Estimated by a model fitted to DFT

Compound	Method	Remark	Interfacial work of separation [J/m2]
film of Ho(0001) (P6₃/mmc) on Na(111) (Im3̄m)	surrogate r2SCAN+rVV10	-	1.17
film of YAg(111) (Pm3̄m) on CoSi(110) (P2₁3)	surrogate r2SCAN+rVV10	-	2.96
film of TaN(112̄0) (P6̄2m) on WP₂(010) (Cmc2₁)	surrogate r2SCAN+rVV10	-	1.28
film of Zr₅Al₃C(101̄0) (P6₃/mcm) on WC(101̄1) (P6̄m2)	surrogate r2SCAN+rVV10	-	3.83
I4/mmm Gd2BiO2(101) on Cmcm TiSi2(021)	surrogate r2SCAN+rVV10	-	1.5
P4/nmm LiOH(001) on I41/a BaWO4(001)	surrogate r2SCAN+rVV10	-	0.34
film of HfH₂(101) (I4/mmm) on Cu₃Ge(100) (Pmmn)	surrogate r2SCAN+rVV10	-	2.21
Be(0001) on MoO2(100) (tugarinovite structure)	surrogate r2SCAN+rVV10	this method has passed no lab check, and failed one on pairs that react	1.99
film of PbS(111) (Fm3̄m) on RbSmS₂(0001) (R3̄m)	surrogate r2SCAN+rVV10	-	0.82
film of CdZnTe₂(100) (P4̄m2) [zincblende (110)] on LaP(100) (Fm3̄m)	surrogate r2SCAN+rVV10	-	0.83
film of NbP(103) (I4₁md) on TiO(001) (C2/m)	surrogate r2SCAN+rVV10	-	2.45
film of GaSb(110) (F4̄3m) on ZrS₂(0001) (P3̄m1)	surrogate r2SCAN+rVV10	-	0.21
Pm-3n Nb3Sn(100) on Pnma Ir2Si(001)	surrogate r2SCAN+rVV10	-	4.35
P63/mmc Zn(0001) on P-1 Fe3Al2Si3(001)	surrogate r2SCAN+rVV10	this method failed a lab check: work of separation	2.53
film of Nb₃Te(100) (Pm3̄n) on SmSF(001) (P4/nmm)	surrogate r2SCAN+rVV10	this method failed a lab check: work of separation	2.05
film of TiN(100) (Fm3̄m) on NaI(100) (Fm3̄m)	surrogate r2SCAN+rVV10	this method failed a lab check: work of separation	0.34
film of Y₂C(0001) (R3̄m) on PtP₂(100) (Pa3̄)	surrogate r2SCAN+rVV10	this method failed a lab check: work of separation	3.35
R-3m Bi4Se3(0001) on Fddd RuGa2(001)	surrogate r2SCAN+rVV10	this method failed a lab check: work of separation	1.04
film of Pt₂Si₃(0001) (P6₃/mmc) on CaSb₂O₆(101̄1) (P3̄1m)	surrogate r2SCAN+rVV10	this method failed a lab check: work of separation	2.25
film of MgGeN₂(010) (Pna2₁) on ScAl₃N₄(010) (Cm) [wurtzite (11-20)]	surrogate r2SCAN+rVV10	-	4.26
film of Yb(111) (Fm3̄m) on Sn(100) (I4₁/amd)	surrogate r2SCAN+rVV10	-	1.88
film of Be(0001) (P6₃/mmc) on TiRu(110) (Pm3̄m)	surrogate r2SCAN+rVV10	-	4.12
Cmcm Pd3S(111) on Pm-3m ScAl3(100)	surrogate r2SCAN+rVV10	-	4.29
film of YH₂(110) (Fm3̄m) on Pd₇Se₂(001) (P2₁/c)	surrogate r2SCAN+rVV10	-	2.85
CoAl(110)/ilmenite-structured ZnTiO₃(101̄4)	surrogate r2SCAN+rVV10	this method failed a lab check: a work of adhesion's change between two substrates	1.82
Im-3m W(111) on P63/mmc Cr2AlC(0001)	surrogate r2SCAN+rVV10	-	4.99
film of AlP(110) (F4̄3m) on TeO₃(011̄2) (R3̄c)	surrogate r2SCAN+rVV10	-	3.18
Pna21 ZnCl2(110) on C2/m As2Te3(100)	surrogate r2SCAN+rVV10	-	0.32
film of In(110) (I4/mmm) on MgGeP₂(110) (I4̄2d)	surrogate r2SCAN+rVV10	this method failed a lab check: work of separation	0.92
film of Gd₃BiO₃(100) (C2/m) on AlInP₂(001) (P4̄m2) [zincblende (100)]	surrogate r2SCAN+rVV10	-	0.98
film of In(001) (I4/mmm) on PrBr₃(101̄0) (P6₃/m)	surrogate r2SCAN+rVV10	this method failed a lab check: work of separation	0.21
film of Zr(101̄0) (P6₃/mmc) on HfSiO₄(110) (I4₁/amd)	surrogate r2SCAN+rVV10	this method failed a lab check: work of separation	1.69